These calculated values have been blurred a little, so none is exact.

When the Ge/Si(110) heterojunction with Zn on an interfacial Ge or Si site (1.59 × 10¹⁴ atoms per square centimeter) is treated with approximate r²SCAN, the energy relative to the main interface site (in place of Ge, in the second atomic layer of Ge) is about 0.0 eV.
[approximate HSE] The energy relative to the main interface site (in place of Ga, in the fourth atomic layer of GaSb) for Mg_Ga at the InAs/GaSb(001) interface (1.33 × 10¹⁴ atoms per square centimeter) is about 0.0 eV.
Estimated energy relative to the main interface site (in place of Si, in the second atomic layer of Si) for C_Ge or C_Si at the Si0.5Ge0.5/Si(110) interface (1.19 × 10¹⁴ atoms per square centimeter) (remark: the alloy is an ordered stand-in) (approximate r²SCAN): about 0.05 eV.
In approximate r²SCAN, the energy relative to the main interface site (in place of Si, in the interior of Si) associated with Al_Ge or Al_Si at the Si0.5Ge0.5/Si(111) interface (1.95 × 10¹⁴ atoms per square centimeter) (remark: the alloy is an ordered stand-in) is about 0.38 eV.
With approximate r²SCAN, the energy relative to the main interface site (in place of P, in the sixth atomic layer of InP) for N substituting for As or P at the In0.5Ga0.5As/InP(001) interface (1.43 × 10¹⁴ atoms per square centimeter) is about -0.09 eV.
Result for P in place of Ge or Si at the interface of Si0.5Ge0.5 on Ge(001) (1.55×10¹⁴ per cm²) (remark: the alloy is an ordered stand-in), approximate r²SCAN level, energy relative to the main interface site (in place of Ge, in the first atomic layer of Si0.5Ge0.5): 0.07 eV.
When the chlorine interstitial at the interface between In0.5Al0.5P and the In0.5Ga0.5P(001) substrate (1.55 × 10¹⁴ atoms per square centimeter) is treated with approximate r²SCAN, the energy relative to the main interface site (as an interstitial, in the interface) is -0.02 eV.
[approximate r²SCAN] The energy relative to the main interface site (in place of Si, in the third atomic layer of Si) for the Ge/Si(001) heterojunction with Se on an interfacial Ge or Si site (1.69 × 10¹⁴ atoms per square centimeter) is 0.03 eV.
According to approximate r²SCAN, the energy relative to the main interface site (in place of P, in the interior of In0.5Ga0.5P) for C in place of As or P at the interface of In0.5Ga0.5P on GaAs(001) (1.56×10¹⁴ per cm²) equals about 0.21 eV.
For P_Ge or P_Si at the Si0.5Ge0.5/Si(110) interface (1.19 × 10¹⁴ atoms per square centimeter) (remark: the alloy is an ordered stand-in), the energy relative to the main interface site (in place of Ge, in the interior of Si0.5Ge0.5) at the approximate HSE level of theory is about 0.02 eV.
With the approximate r²SCAN functional, the energy relative to the main interface site (in place of P, in the interior of In0.5Ga0.5P) for O_P at the In0.5Al0.5P/In0.5Ga0.5P(001) interface (1.55 × 10¹⁴ atoms per square centimeter) works out to 0.85 eV.
The value we adopt for the approximate HSE energy relative to the main interface site (in place of Ge, in the second atomic layer of Ge) of Al in place of Ge or Si at the interface of Ge on Si(111) (1.95×10¹⁴ per cm²) is about 0.00 eV.
